Estimates, from a fitted model

ML-estimated hardness [gigapascals]:
K₄TiO₄ is 2.0
BaAg₂SiS₃Se is 1.9
Cu2Ir (I4/mcm) is 3.5
Be3Ga4 is 7.4
ErGa₂Mn₂ (I4/mmm, No. 139) is 4.3
EuTa₂ is 2.6
Ti₃B is 10
CeCo₆Ni₂Sn₅ is 6.7
Ti₂Rh₀.₈₇Sn₀.₁₃C is 6.9
MgN is 7.5
LuHfNb is 2.2
VHO₂ is 10
GdNi₂.₈₆Fe₀.₁₄ (R-3m, No. 166) is 4.7
Sm₄Cd₂In₂O₁₁ is 7.2
HfNbLa is 2.0
NbCo8 is 5.3
Tm₀.₉Nb₀.₁ is 1.0
Co₀.₄Fe₀.₃₉₂Mn₀.₀₀₈Cr₀.₂ (Fm-3m, No. 225) is 1.9
Zr₂PS is 6.7
Cu6Pt5 is 3.6
TaNbRhAsW (Im-3m) is 7.6
Al5Ge3 is 4.4
CeCu₂Si₀.₅₄Ge₁.₄₆ is 4.7
B₄CrSc (Pbam, No. 55) is 25